Values estimated by a neural network for real and hypothetical materials (not calculations):

| compound | space group | case | method | remark | result |
|---|---|---|---|---|---|
| Y4Zn3In | R-3m | - | ML-r2SCAN | - | formation energy -0.46 eV per atom |
| a-Ge9S42Si4Te45 | - | - | ML-r2SCAN with HSE06's shift | a learned potential made the glass; this method failed a lab check | predicted Tauc band gap 0.82 eV |
| CdCoS2 | R-3m | (10-14) surface plane | ML-r2SCAN+rVV10 | - | specific surface energy 0.60 J/m² |
| SrCeAs2 | R-3m | - | ML-r2SCAN | without LO-TO splitting | highest-frequency Γ mode without LO–TO splitting 196 cm-1 |
| La3Au4Zn7 | C2/m | - | ML-r2SCAN | - | Drude plasma frequency 3.51 eV |
| Ba3In3P5 | R-3c | - | ML-HSE06 | - | predicted energy band gap 1.87 eV |
| Ti(SO3)2 | P21/c | (011) surface, from the bulk band edges | ML-r2SCAN+U | - | IP 8.54 eV |
| Rh8Cu5Pt4 | Cmmm | (010) surface plane | ML-r2SCAN | - | r²SCAN ΔE_ads(H) -0.56 eV |
| amorphous Ge64K17Nb10W9 oxide | - | - | ML-r2SCAN with HSE06's shift | a learned potential made the glass; this method failed a lab check | predicted Tauc band gap 4.59 eV |
| Pd5Sn2Sb | I4/mmm | - | ML-r2SCAN | - | Drude plasma frequency 5.44 eV |
| Sr2SnSiP4 | I-4 | Sn on Sr's site | ML-HSE06 | further charges may be stable | donor level (+/0) above Ev 0.34 eV |
| La2SiO4Se | Pbcm | neutral Si vacancy, Si-rich | ML-r2SCAN | - | formation energy 9.06 eV |
| SmTiO2N | Pc | - | ML-HSE06 | - | electronic dielectric constant 6.45 |
| Ra4Te3Se | Cmmm | - | ML-r2SCAN+rVV10 | - | formation energy -2.06 eV per atom |
| CsIrO3Br | P21/m | - | ML-r2SCAN+rVV10 | - | electron effective mass m* 6.0 m0 |
| ZrRuBeSi | F-43m | - | ML-r2SCAN | - | formation energy -0.43 eV per atom |
| Ti2V5N8 | Cmmm | - | ML-LDA | - | bulk elastic modulus 323 GPa |
| Ra4OF6 | P42/nmc | (112) surface, from the bulk band edges | ML-r2SCAN | - | IP 4.10 eV |
| amorphous Ta54Sb46 oxide | - | - | an ML model of a learned potential | - | density ρ 5.55 g cm⁻³ |
| Hf/GaN(000-1) stack | - | - | ML-r2SCAN with HSE06 band edges | this method failed a lab check | n-SBH 0.33 eV |
| CaMn2Al2V3 | Imm2 | - | ML-PBEsol | - | electrical resistivity at 300 K 110 micro-ohm cm |
| ScGaN2 | P63mc | - | ML-r2SCAN | - | predicted energy band gap 2.83 eV |
| cubic NaF(100) contacted by monoclinic MoO2(010) | - | - | ML-r2SCAN+rVV10 with HSE06 band edges | this method failed a lab check | n-SBH 5.51 eV |
| TiSe2 contact to monolayer GaTe | - | - | ML-r2SCAN+rVV10 | - | unrelaxed separation energy per unit area 0.25 J/m² |